1. Sr3Ga8 (Immm): ML-r2SCAN bulk resistivity at room temperature 38.6 μΩ cm
2. La5TaN5 (C2/m, No. 12): ML-r2SCAN bulk resistivity at room temperature 66 μΩ cm
3. Zr9Ta3Si3C5 (Pnma, No. 62): ML-r2SCAN bulk resistivity at room temperature 80 μΩ cm
4. Ti9V4Ir2Pb3C17 (Imm2): ML-r2SCAN bulk resistivity at room temperature 63 μΩ cm
5. SrAl2 (Imma): ML-r2SCAN bulk resistivity at room temperature 28.8 μΩ cm
6. MgAs (Fm-3m): ML-r2SCAN bulk resistivity at room temperature 25.5 μΩ cm
7. La5Sc3Zn5Ga3Ni2 (P21/m, No. 11): ML-PBEsol+SOC bulk resistivity at room temperature 203 μΩ cm
8. cobalt phosphoselenide (Pmn21, No. 31): ML-PBEsol bulk resistivity at room temperature 33.3 μΩ cm
9. AlZr6N4 (P63/mmc, No. 194): ML-PBEsol bulk resistivity at room temperature 73 μΩ cm
10. MgCo2B2 (Fddd, No. 70): ML-r2SCAN bulk resistivity at room temperature 39.2 μΩ cm
11. L12 VPt3: ML-PBEsol bulk resistivity at room temperature 17.5 μΩ cm
12. Y8V3C2N4 (P4/mmm): ML-r2SCAN bulk resistivity at room temperature 70 μΩ cm
13. TmCrCu9Ge2 (P4/nmm, No. 129): ML-r2SCAN bulk resistivity at room temperature 26.8 μΩ cm
14. K7AgSe (P-6m2, No. 187): ML-PBEsol bulk resistivity at room temperature 12.2 μΩ cm
15. CoNi2B (Pnma, No. 62): ML-r2SCAN bulk resistivity at room temperature 23.9 μΩ cm
16. CaIn2 (Imma, No. 74): ML-r2SCAN bulk resistivity at room temperature 23.3 μΩ cm
17. ZrTaN (P4/nmm, No. 129): ML-r2SCAN bulk resistivity at room temperature 21.9 μΩ cm
18. Sr2MgCu4Ga3 (P-3m1, No. 164): ML-r2SCAN bulk resistivity at room temperature 24.8 μΩ cm
19. NaMnTe2 (P-3m1, No. 164): ML-PBEsol bulk resistivity at room temperature 66 μΩ cm
20. Pa2C (Fd-3m, No. 227): ML-PBEsol+SOC bulk resistivity at room temperature 42.7 μΩ cm
21. PdFe2 (P3, No. 143): ML-PBEsol bulk resistivity at room temperature 9.3 μΩ cm
22. Ru5Ge (P1, No. 1): ML-PBEsol bulk resistivity at room temperature 54 μΩ cm
23. La6YS4 (Cmcm): ML-r2SCAN bulk resistivity at room temperature 125 μΩ cm
24. UCuPO (P4/nmm): ML-PBEsol bulk resistivity at room temperature 82 μΩ cm